Estimates from a network trained on simulations for real and hypothetical materials (not simulated directly)

When ScPt5Al4 in P4/mmm is calculated with ML-r2SCAN meta-GGA, the interband contribution to ε_2 at 1.25 eV is 18.8.